At the ML-RPBE level, a (010)-oriented IrTiO4 surface (Cmmm, No. 65) shows an adsorption energy of N by RPBE of 2.2 eV. According to ML-r2SCAN, the (11-3) surface of Sr2WRe2O12 (P-1) has an adsorption energy of OH by r2SCAN of 2.1 eV. According to an ML model of the study of adsorption in HSE06+D4 (starting from r2SCAN's structures), a (10-11)-oriented Hf4MgB6 surface (P-6m2, No. 187) has an adsorption energy of CH3 by HSE06+D4 of -0.8 eV. According to ML-RPBE, a (130)-oriented Sc4GeS2 surface (Cmcm, No. 63) has an adsorption energy of S by RPBE of -2.9 eV. At the ML-RPBE level, a (100)-oriented Sn2PdSc2 surface (C2/m, No. 12) shows an adsorption energy of H by RPBE of 0.0 eV. At the ML-RPBE level, a (0001)-oriented Al2Rh3 surface (R-3m, No. 166) shows an adsorption energy of COOH by RPBE of -0.6 eV. According to an ML model of the study of adsorption in HSE06+D4 (starting from r2SCAN's structures), the (0001) surface of La8Hg2Rh3 (P63/mcm) has an adsorption energy of F by HSE06+D4 of -3.1 eV. According to an ML model of the study of adsorption in HSE06+D4 (starting from r2SCAN's structures), a (10-2)-oriented Cr2S3 surface (P2_1/m, No. 11) has an adsorption energy of H by HSE06+D4 of 0.2 eV. According to ML-RPBE, a (0001)-oriented Pt14AsTe13 surface (R3, No. 146) has an adsorption energy of N by RPBE of 1.7 eV. According to ML-RPBE, a (21-30)-oriented Ni5LiSi3 surface (P6_3/mcm, No. 193) has an adsorption energy of CO by RPBE of -1.4 eV. According to an ML model of the study of adsorption in HSE06 (starting from r2SCAN's structures), a (100)-oriented Ag3CrTi11N9 surface (C2, No. 5) has an adsorption energy of N by HSE06 of -1.4 eV. At the ML-RPBE level, a (100)-oriented Fe2Al3Ti10Si15 surface (P2/m, No. 10) shows an adsorption energy of S by RPBE of -1.9 eV.